ML estimates (not first-principles results).

We ran ML-PBEsol + SOC on CaMgSn2Sr2 (space group P6_3/mmc, #194) and found that its room-temperature resistivity is 88 μΩ cm.

When Y6Ir2O (space group P21/c) is calculated with ML-r²SCAN, the room-temperature resistivity is 231 μΩ cm.

We ran ML-GGA-PBEsol on Ta4N5 (space group I4/m) and found that its room-temperature resistivity is 43.3 μΩ cm.

When Zr2Pd2Sn (space group Immm) is calculated with ML-r²SCAN, the room-temperature resistivity is 51 μΩ cm.

When As10Cr5Ge3S15 (space group P3m1, #156) is calculated with ML-GGA-PBEsol, the room-temperature resistivity is 87 μΩ cm.

We ran ML-GGA-PBEsol on Bi3C4Ga2Hf11 (space group P3, #143) and found that its room-temperature resistivity is 54 μΩ cm.

We ran ML-r²SCAN on P3Pd4Zr (space group P4/nmm, #129) and found that its room-temperature resistivity is 69 μΩ cm.

We ran ML-r²SCAN on BiPtSe (space group P213) and found that its room-temperature resistivity is 51 μΩ cm.

When TiNi5Pb2 (space group I4/mmm) is calculated with ML-PBEsol + SOC, the room-temperature resistivity is 35.5 μΩ cm.

When HfRuV (space group C2/m, #12) is calculated with ML-GGA-PBEsol, the room-temperature resistivity is 22.5 μΩ cm.

We ran ML-r²SCAN on Al2Au8Dy6Ge12La3 (space group P4/nmm, #129) and found that its room-temperature resistivity is 45.7 μΩ cm.

We ran ML-r²SCAN on Ag16Al5CuSn3 (space group F-43m, #216) and found that its room-temperature resistivity is 22.2 μΩ cm.

We ran ML-r²SCAN on Al2Pd (space group P-3m1, #164) and found that its room-temperature resistivity is 7.4 μΩ cm.

We ran ML-r²SCAN on Cu4Ge2Zr3 (space group P-62m, #189) and found that its room-temperature resistivity is 78 μΩ cm.

When Mo4Zn3Ga2 (space group R-3m) is calculated with ML-r²SCAN, the room-temperature resistivity is 41.6 μΩ cm.

When Au10Hf5Si3Te2 (space group R-3m, #166) is calculated with ML-r²SCAN, the room-temperature resistivity is 70 μΩ cm.

When RuV7 (space group I4/mmm, #139) is calculated with ML-r²SCAN, the room-temperature resistivity is 16.4 μΩ cm.

We ran ML-r²SCAN on O3TeTi3 (space group I4mm, #107) and found that its room-temperature resistivity is 70 μΩ cm.

When AlGeTh (space group I4_1md, #109) is calculated with ML-r²SCAN, the room-temperature resistivity is 48 μΩ cm.

We ran ML-r²SCAN on Hf6Mo6N7 (space group R3m) and found that its room-temperature resistivity is 43.4 μΩ cm.

When Ge2In4N9Tc2Zn2 (space group Pnma, #62) is calculated with ML-r²SCAN, the room-temperature resistivity is 73 μΩ cm.

We ran ML-GGA-PBEsol on ordered HfSn0.5Si0.5 (space group Pmma, #51) and found that its room-temperature resistivity is 27.9 μΩ cm.

We ran ML-r²SCAN on AcIr6Si4 (space group P-6m2, #187) and found that its room-temperature resistivity is 30.6 μΩ cm.

When Al6CuHo2Pd11Sr4 (space group P1, #1) is calculated with ML-r²SCAN, the room-temperature resistivity is 29.4 μΩ cm.

When Li6Mn3N5Ta8 (space group P6/mmm, #191) is calculated with ML-GGA-PBEsol, the room-temperature resistivity is 55 μΩ cm.

When Mo3PaTiUZr4 (space group P-3m1, #164) is calculated with ML-r²SCAN, the room-temperature resistivity is 76 μΩ cm.

When Heusler Co2MnSn is calculated with ML-GGA-PBEsol, the room-temperature resistivity is 10.2 μΩ cm.

We ran ML-r²SCAN on Sc2WRh9 (space group P4/mmm) and found that its room-temperature resistivity is 15.9 μΩ cm.

We ran ML-PBEsol + SOC on InPdZn2 (space group Cmcm, #63) and found that its room-temperature resistivity is 12.5 μΩ cm.

When Al5Cu3La2 (space group P4mm, #99) is calculated with ML-r²SCAN, the room-temperature resistivity is 20.4 μΩ cm.

We ran ML-r²SCAN on C6Sc4TiY4 (space group P4mm, #99) and found that its room-temperature resistivity is 50 μΩ cm.

We ran ML-r²SCAN on Ba2Be2Sn (space group P3m1, #156) and found that its room-temperature resistivity is 83 μΩ cm.